Estimated by a model fitted to DFT

* 4H-SiC in P63mc, N on C's site next to Ru on C's site: ML-DFT-HSE06 binding energy for (N(C)-Ru(C))^{+3} formed from N(C)^{+1} + Ru(C)^{+2} (> 0 is attractive) -0.62 eV
* baddeleyite-type hafnia, interstitial H complexed with interstitial K: ML-DFT-HSE06 binding energy for E_F = E_v + E_g/2 (> 0 is attractive) -0.07 eV
* ZnTe in F-43m, Cu on Zn's site next to Si on Te's site: ML-predicted DFT-HSE06 binding energy for (Cu(Zn)-Si(Te))^{-1} formed from Cu(Zn)^{-1} + Si(Te)^{0} (> 0 is attractive) 0.22 eV
* wurtzite ZnO in P63mc, Cd on Zn's site next to Ge on Zn's site: estimated DFT-HSE06 binding energy for (Cd(Zn)-Ge(Zn))^{+2} formed from Cd(Zn)^{0} + Ge(Zn)^{+2} (> 0 is attractive) 0.16 eV
* alpha-gallium nitride, W at the Ga position complexed with Y at the Ga position: ML-estimated DFT-HSE06 binding energy for (W(Ga)-Y(Ga))^{+1} formed from W(Ga)^{+1} + Y(Ga)^{0} (> 0 is attractive) 0.2 eV
* tetragonal STO in I4/mcm, tetragonal, Cd at the Sr position complexed with Ni at the Ti position: ML-estimated DFT-HSE06 binding energy for (Cd(Sr)-Ni(Ti))^{-2} formed from Cd(Sr)^{0} + Ni(Ti)^{-2} (> 0 is attractive) 0 eV
* zinc-blende GaAs in F-43m, Mg on Ga's site next to interstitial Cl: surrogate DFT-HSE06 binding energy for (Mg(Ga)-Cl(i))^{-2} formed from Mg(Ga)^{-1} + Cl(i)^{-1} (> 0 is attractive) 0.11 eV
* calcium fluoride in Fm-3m, cubic, Re at the Ca position complexed with a Ca vacancy defect: surrogate DFT-HSE06 binding energy for (Re(Ca)-Vac(Ca))^{+2} formed from Re(Ca)^{+3} + Vac(Ca)^{-1} (> 0 is attractive) 1.48 eV
* h-boron nitride in P63/mmc, hexagonal, Cl at the N position complexed with interstitial O: ML-estimated DFT-HSE06 binding energy for (Cl(N)-O(i))^{0} formed from Cl(N)^{+2} + O(i)^{-2} (> 0 is attractive) 4.83 eV
* zirconium silicate in I41/amd, tetragonal, interstitial K complexed with interstitial Ni: ML-DFT-HSE06 binding energy for (K(i)-Ni(i))^{-1} formed from K(i)^{-1} + Ni(i)^{0} (> 0 is attractive) 0.61 eV
* HfSiO4 in I41/amd, Ti on Hf's site next to interstitial Mn: ML-predicted DFT-HSE06 binding energy for p-type limit, E_F = E_v (> 0 is attractive) 0.42 eV
* rutile SnO2 in P42/mnm, Al on Sn's site next to P on O's site: ML-DFT-HSE06 binding energy for neutral defects (> 0 is attractive) 2.22 eV
* beta-gallium(III) oxide, Ti at the Ga position complexed with interstitial Li: surrogate DFT-HSE06 binding energy for (Ti(Ga)-Li(i))^{+1} formed from Ti(Ga)^{0} + Li(i)^{+1} (> 0 is attractive) 0.03 eV
* monoclinic zirconium dioxide, Ti at the Zr position complexed with interstitial Ni: ML-DFT-HSE06 binding energy for Fermi level at the host's own trapped hole's level (> 0 is attractive) 0.16 eV
* 2H-MoS2 in P63/mmc, F on S's site next to Nb on Mo's site: ML-predicted DFT-HSE06 binding energy for (F(S)-Nb(Mo))^{0} formed from F(S)^{+1} + Nb(Mo)^{-1} (> 0 is attractive) 0.79 eV
* alpha-quartz silica in P3221, trigonal, Be at the Si position complexed with P at the O position: ML-predicted DFT-HSE06 binding energy for (Be(Si)-P(O))^{+3} formed from Be(Si)^{0} + P(O)^{+3} (> 0 is attractive) 7.79 eV